# A fitted model's guesses for known or invented materials (not calculations)

When a cubic AgAlS₂(311) slab (Fd-3m) is calculated with ML-r2SCAN meta-GGA, the γ_surf is 0.38 J/m^2.
When orthorhombic Ru₂IrO₇ (P2₁2₁2) is calculated with ML-r2SCAN+U, the bulk modulus K is 204 GPa.
We ran ML-HSE06 hybrid DFT on orthorhombic CrSO₂ (Amm2) and found that its estimated bandgap energy is 1.23 eV.
When triclinic Tb₄Ta₃Ga₆Sb₆Rh₁₀ (P1) is calculated with ML-r2SCAN+rVV10 (remark: without LO-TO splitting), the highest phonon wavenumber at q = 0 (without LO–TO splitting) is 262 cm^-1.
When non-crystalline 68.5In₂O₃·16.7Bi₂O₃·14.8SnO₂ is calculated with ML-r2SCAN+rVV10 (remark: a learned potential made the glass), the elastic modulus is 90 GPa.
When monoclinic BiFe(PO₄)₂ (P2₁/m) is calculated with ML-HSE06 hybrid DFT, the estimated bandgap energy is 3.52 eV.
When monoclinic Rb₄GeO₄ (P2₁/c) is calculated with ML-r2SCAN meta-GGA, the ΔH_f is -1.75 eV per atom.
We ran ML-r2SCAN+rVV10 with HSE06 band edges on the V_Be defect in rhombohedral Cu₂Be₁₃Te₁₄ (R3m) (under the most favorable growth conditions for the defect) (remark: further charges may be stable) and found that its defect formation energy at mid-gap is -0.50 eV.